ML estimates (not simulated directly)

CuRa2AsO6(310) (I4/m) | ML-DFT (r2SCAN) | energy of adsorption of H2O (r²SCAN meta-GGA): -0.8 eV
ZnCr21Sn7 (P42/mmc), (101) surface | ML-RPBE | E_ad of H using RPBE: -0.7 eV
monolayer SnSe on AuIn2(111) | ML-r²SCAN+rVV10 with HSE06 band edges (remark: this method failed a lab check) | n-type Schottky barrier: 0.7 eV
tetragonal platinum(II) sulfide (100)/cubic lead sulfide (100) heterointerface, coincidence cell 2 | ML-r²SCAN+rVV10 with HSE06 band edges | valence band step from PbS to PtS: -0.2 eV